Machine-learning estimates, not calculations

{"formula": "bixbyite In2O3", "sg": "Ia-3", "case": "Mg at an In site paired with interstitial Cl", "xc": "ML-predicted HSE06", "remark": "shallow levels aren't counted", "(+1/0) level measured from the valence band maximum [eV]": 0.45}
{"formula": "antiferrodistortive SrTiO3", "case": "Ba_Ti substitutional defect adjacent to the K_Ti substitutional defect", "xc": "ML-predicted HSE06", "binding energy (attraction positive) for Ba_Ti(0) + K_Ti(+1) → Ba_Ti–K_Ti(+1) [eV]": 0.93}
{"formula": "monoclinic HfO2", "sg": "P21/c", "case": "P on Hf's site next to W on Hf's site", "xc": "ML-HSE06", "stabilization energy of the pair in P_Hf(+1) + W_Hf(0) → P_Hf–W_Hf(+1) [eV]": 0.21}
{"formula": "zinc-blende GaSb", "case": "Sn_Ga bound to a nearest-neighbour Ga vacancy carrying total charge -1", "xc": "ML-estimated r2SCAN", "hopping barrier for long-range diffusion [eV]": 1.73}
{"formula": "beta-Ga2O3", "case": "single Ba atom replacing Ga paired with the C_Ga substitutional defect at nearest-neighbour distance", "xc": "surrogate HSE06", "binding energy of the pair in charge state 0 [eV]": 1.37}
{"formula": "α-Al2O3", "case": "Sb_Al-V_Al pair", "xc": "ML-estimated HSE06", "defect-pair binding energy for Sb_Al(+2) + v_Al(-2) → Sb_Al–v_Al(0) [eV]": 2.46}
{"formula": "CuAu-type InGaAs2", "case": "Be on Ga's site next to Zr on In's site, an ordered alloy", "xc": "surrogate HSE06", "Fermi-level-dependent binding energy at the valence band's top [eV]": 0.25}
{"formula": "diamond cubic Si", "case": "1NN complex of Se occupying one Si site with interstitial Li", "xc": "ML-predicted HSE06", "binding energy associated with Se_Si(0) + Li_i(+1) + e⁻ → Se_Si–Li_i(0) [eV]": 0.54}